Surrogate-model predictions

Pm-3m ZrIr3(111) on R-3m Cs2O(0001) by ML-estimated r²SCAN+rVV10 (remark: this method failed a lab check: work of separation) -> W_sep 0.69 J m-2
orthorhombic Rb2P3(111) grown on rhombohedral MoS2(0001) by ML-estimated r²SCAN+rVV10 -> W_sep 0.46 J m-2
tetragonal HfH2(101) grown on rhombohedral NaLuS2(10-14) by ML-estimated r²SCAN+rVV10 (remark: this method failed a lab check: work of separation) -> W_sep 0.72 J m-2
rock-salt KI(100) grown on orthorhombic Na2PtO2(010) by ML-estimated r²SCAN+rVV10 -> W_sep 0.48 J m-2
orthorhombic FeAl6(001) grown on cubic LuMg(110) by ML-estimated r²SCAN+rVV10 -> W_sep 2.52 J m-2
fcc Cu(111) grown on cubic AgBr(100) by ML-estimated r²SCAN+rVV10 (remark: this method failed a lab check: work of separation) -> W_sep 1.12 J m-2
R-3m CuCrO2(1-102) on I41/amd Mg2NF(001) by ML-estimated r²SCAN+rVV10 -> W_sep 1.58 J m-2
MAX-phase Ti2GaN(10-11) grown on hexagonal NbB2(0001) by ML-estimated r²SCAN+rVV10 -> W_sep 4.2 J m-2
fcc Ni(111) grown on cubic InSb(100) by ML-estimated r²SCAN+rVV10 (remark: this method failed a lab check: work of separation) -> W_sep 2.28 J m-2
cubic LaZn(100) grown on β-WP2(021) by ML-estimated r²SCAN+rVV10 -> W_sep 3.19 J m-2
rhombohedral LiRhO2(10-14) grown on hexagonal CdSe(10-10) by ML-estimated r²SCAN+rVV10 -> W_sep 0.77 J m-2
WC-type ZrTe(10-10) grown on tetragonal TeO2(100) by ML-estimated r²SCAN+rVV10 (remark: this method failed a lab check: work of separation) -> W_sep 0.24 J m-2
cubic YP(100) grown on tetragonal MnPd(001) by ML-estimated r²SCAN+rVV10 -> W_sep 2.77 J m-2
cubic Ni3Ge(100) grown on fcc Al(100) by ML-estimated r²SCAN+rVV10 -> W_sep 5.13 J m-2
Pm-3m Ti3InN(111) on P6/mmm YCu5(0001) by ML-estimated r²SCAN+rVV10 -> W_sep 3.65 J m-2
Cmcm Pd3Te2(021) on R-3 CrGeTe3(0001) by ML-estimated r²SCAN+rVV10 (remark: this method failed a lab check: work of separation) -> W_sep 0.63 J m-2
orthorhombic CaAg(001) grown on monoclinic TaSb2(001) by ML-estimated r²SCAN+rVV10 -> W_sep 1.78 J m-2
β-Mo2N(001) grown on cubic SrMnO3(100) by ML-estimated r²SCAN+rVV10 (remark: this method failed a lab check: work of separation) -> W_sep 3.33 J m-2
cubic LaH2(111) grown on orthorhombic BiF3(101) by ML-estimated r²SCAN+rVV10 (remark: this method failed a lab check: work of separation) -> W_sep 2.45 J m-2
cubic LaPd3(111) grown on hexagonal Co(10-11) by ML-estimated r²SCAN+rVV10 -> W_sep 2.8 J m-2
C40 TaGe2(10-10) grown on fcc Ag(100) by ML-estimated r²SCAN+rVV10 -> W_sep 2.02 J m-2
CsCl-type NdCd(110) grown on orthorhombic YAlO3(001) by ML-estimated r²SCAN+rVV10 (remark: this method failed a lab check: work of separation) -> W_sep 1.85 J m-2
tetragonal MoSi2(101) grown on orthorhombic Mo2C(101) by ML-estimated r²SCAN+rVV10 -> W_sep 4.03 J m-2
orthorhombic CaAg(001) grown on hexagonal K3As(0001) by ML-estimated r²SCAN+rVV10 (remark: this method failed a lab check: work of separation) -> W_sep 0.61 J m-2